All values below are estimates from a machine-learned model of what the named method would give, not calculations or measurements. Some random noise has been added.

At the ML-r²SCAN level, the dopant segregation energy (best interface site relative to the semiconductor interior, negative if the interface is preferred) for interstitial Zn at the Si (111) face beneath a layer of Nb3Ir (remark: an idealized interface) is -1.59 eV.
The short answer is that the ML-HSE E_bind (neutral pair from neutral constituents, > 0 is attractive) for the Hf_i-Ru_Cu complex in cubic Cu2O (Pn-3m, No. 224) is 1.31 eV.
The relaxed work of separation (impurity left on the energetically preferred surface) obtained with ML-r2SCAN+rVV10 for Pd (001)/TiN (001) with S at an areal density of 7.0 nm^-2 between film and substrate (remark: this method has passed no lab check, and failed one on pairs that react) is 1.5 J/m^2.
Within ML-r²SCAN, the work of separation after relaxation for Al3Sc (111) on MgF2 (110) with 0.44 ML of Mg where the two meet (remark: not checked against measurements) comes to about 0.5 J/m^2.
The ML-r²SCAN number for the impurity-modified work of separation of Ni (111)/AlF3 (11-20) with a sheet density of 1.3e15 O atoms per cm² between film and substrate (remark: not checked against measurements) is about 0.5 J/m^2.
The predicted pair binding energy for neutral defects (positive if bound) for a vacancy of Ge next to interstitial S in zinc-blende SiGe (F-43m, an ordered alloy), using ML-HSE, is 3.17 eV.
The ML-HSE functional places the incremental interstitial binding energy for the complex formed when an extra N atom between lattice sites joins a single S2V defect in α-Ge (remark: all defects neutral) at about 2.5 eV.
For the association energy for neutral defects (isolated defects minus complex) for Zr on Ge's site next to interstitial Hf in diamond-cubic Ge (Fd-3m), the ML-HSE value is about 1.9 eV.
This section concerns Ca on Ge's site next to Cr on Ge's site in zinc-blende SiGe (F-43m, an ordered alloy), whose association energy for neutral pair from neutral constituents (> 0 is attractive) in ML-HSE is 0.89 eV.
For Zr on Ge's site next to interstitial Au in zinc-blende SiGe (F-43m, an ordered alloy), the binding energy (neutral defects, > 0 is attractive) at the ML-HSE level of theory is 2.77 eV.
ML-HSE predicts the trapping energy (energy released when the neutral cluster binds one more neutral interstitial) for an interstitial Ni atom added to the BeV complex in diamond-cubic Ge (Fd-3m) to be 2.95 eV.
Method: ML-r²SCAN; property: interface segregation energy (lowest-energy interface site minus semiconductor bulk site); structure: In occupying one Si site in the interfacial region of Y2In/Si (100) (remark: an idealized interface); value: about -1.3 eV.
The predicted binding energy of the complex (positive = bound) for neutral pair from neutral constituents for C_i-Al_Ge in Ge (germanium), using ML-HSE, is about 1.17 eV.
